Estimates, from a fitted model

# ML-estimated thermal conductivity [W/(cm K)]; ML-estimated Debye temperature [K]; ML-estimated bulk modulus [gigapascals]; ML-estimated modulus of rigidity [GPa]
Fe3Al5Se12: 0.028 230 36.3 19.2
Sn2TaRbSO10: 0.023 320 49.9 33.9
K3BAs2 (space group P21/c): 0.016 180 16.3 7.8
K3GeF7 (space group P4/mbm): 0.012 290 31.3 14.3
Si3RhP4: 0.11 540 125 71
SiSbIr: 0.15 340 162 94
Bi2CaF8: 0.009 280 62 28.4
SnAlTe3: 0.0067 170 29.2 13.8
Mg2Ge0.9Si0.1 (space group Fm-3m): 0.042 490 54 46.5
Ca0.8Pb0.2F2: 0.021 410 79 38.1
MgSi2Se5: 0.021 210 27.5 13.7
Ge3AlN5: 0.22 650 176 107
KAlW2O8: 0.027 320 42.0 28.2
RbMgBi0.92Sn0.08: 0.021 180 22.5 13.8
Ni10ZnSi3: 0.21 440 193 81
ZnCs2I4: 0.0048 95 9.4 4.72
TiZnSb2: 0.070 250 64 29.1
TiNa2Se4O11: 0.013 320 32.1 22.1
K0.95Na0.05HF2: 0.019 310 23.9 12.2
CoSb2.99Te0.01: 0.09 310 95 62
Ga5Lu3O12: 0.074 510 183 90
monoclinic ZnV2Se6 (space group C2/m): 0.020 200 43.0 17.9
V3Dy2Yb3SrO16: 0.024 410 125 56
K3SbTe4: 0.0073 120 13.2 5.0